Estimates from a network trained on simulations for real and hypothetical materials (not first-principles results):

K₂NbF₆ (P-31m, no. 162) / ML-r2SCAN and HSE06 / static permittivity 6.3
amorphous Mg53Al39Si8 oxide / an ML model of a learned potential / density 2.9 g/cm³
Sc₈Sb₄Te₃ (C2/m, no. 12) / ML-r2SCAN meta-GGA / predicted band gap 0.0 eV
ZnAlP₃ (Pnn2, no. 34) / ML-r2SCAN meta-GGA / predicted band gap 1.4 eV
Sb(0001) on Zr-ended CaZrO3(010) (orthorhombic perovskite structure) / ML-r2SCAN+rVV10 (remark: this method failed a lab check) / work of separation 0.4 J/m²
Hg₂AlSbCl₄ (Pbcn, no. 60) / ML-HSE06 hybrid DFT / predicted band gap 2.3 eV
K(110) bonded to LiYF₄(112) / ML-r2SCAN+rVV10 with HSE06 band edges / electron barrier 1.9 eV
CoPdF6 (R-3) / ML-HSE06 hybrid DFT / electronic permittivity 3.8
amorphous WSi (atomic ratio W:Si = 14:86) / ML-r2SCAN meta-GGA (remark: a learned potential made the glass) / density 5.3 g/cm³
La₃Ti₁₄Pd₂Au₅ (C2, no. 5) / ML-r2SCAN meta-GGA / plasma frequency 1.7 eV
Fm-3m SrSe(100) on Fd-3m Si(110), fit 4 / ML-r2SCAN+rVV10 with HSE06 band edges / valence offset (film less substrate) -1.5 eV
Hf₃PtCu₂(0001) slab (P-3m1, no. 164) / ML-r2SCAN meta-GGA / adsorption energy of OH by r2SCAN -2.2 eV
LaCrSi (P4/nmm, no. 129), single Cr ↔ Si site swap, charge: 0 / ML-r2SCAN meta-GGA / energy to exchange two nearby atoms 2.4 eV
amorphous Si61B27Ca12 oxynitride with 57% N / ML-r2SCAN+rVV10 (remark: a learned potential made the glass) / density 2.6 g/cm³
amorphous Ge₂₁.₃Hf₁₂O₆₆.₇ / ML-r2SCAN+rVV10 (remark: a learned potential made the glass) / density 5.8 g/cm³
amorphous Ga66Mg20Ta7Ti7 oxynitride with 23% N / an ML model of a learned potential / density 4.6 g/cm³
single-layer arsenene supported on Fe(100) / ML-r2SCAN+rVV10 / unrelaxed work of separation 2.8 J/m²
NdYMg6 (P-43m) / ML-r2SCAN meta-GGA / plasma frequency 3.5 eV
HfSe₃(001) with an AuSn(0001) overlayer / ML-r2SCAN+rVV10 with HSE06 band edges (remark: this method failed a lab check) / electron barrier 0.3 eV
La₂Ge₂Bi (Cmmm, no. 65) / ML-r2SCAN+rVV10 / predicted band gap 0.0 eV
GdIn₃O₆ (I4₁/a, no. 88) / ML-HSE06 hybrid DFT / predicted band gap 3.1 eV
MgPd5Si (P4/mmm), Mg and Pd on each other's sites, charge: 0 / ML-r2SCAN meta-GGA / energy to exchange two nearby atoms 1.1 eV
amorphous Si–B–Al–O (16.8 at.% Si, 11.4 at.% B, 8.4 at.% Al and 63.4 at.% O) / ML-r2SCAN+rVV10 (remark: a learned potential made the glass) / Young's modulus 58 GPa
K₄Y₃Si₃O₁₂Cl (P-43n, no. 218), at 300 kelvin / ML-r2SCAN meta-GGA / isotopically pure lattice thermal conductivity 1.7 W/(m K)